compound  theory  electron barrier [eV]
Ir(111) on Ca-ended CaSnO3(010) (orthorhombic perovskite structure)  ML-r2SCAN+rVV10 with HSE06 band edges  1.00
Au (111) on ZnAl2O4 (001)  ML-r2SCAN+rVV10 with HSE06 band edges  3.19
Rh (111) on corundum-type In2O3 (11−20)  ML-r2SCAN+rVV10 with HSE06 band edges  -0.15
Cu3Au (111) on NaTaO3 (010)  ML-r2SCAN+rVV10 with HSE06 band edges  0.69
CuPd (110) on Sc2Si2O7 (110)  ML-r2SCAN+rVV10 with HSE06 band edges  2.27
AgMg (110) on AlPO4 (10−12)  ML-r2SCAN+rVV10 with HSE06 band edges  2.16
Sn (100) on B2O3 (01−11)  ML-r2SCAN+rVV10 with HSE06 band edges  3.02
Ir (111) on SrF2 (110)  ML-r2SCAN+rVV10 with HSE06 band edges  4.78
Pb(111) on TiO2(110) (brookite structure)  ML-r2SCAN+rVV10 with HSE06 band edges  0.43
RuAl (110) on Nb2O5 (111)  ML-r2SCAN+rVV10 with HSE06 band edges  0.55
TiN (001) on MoO3 (100)  ML-r2SCAN+rVV10 with HSE06 band edges  0.37
Cd(0001) on ZrO2(110) (polar orthorhombic hafnia structure)  ML-r2SCAN+rVV10 with HSE06 band edges  1.93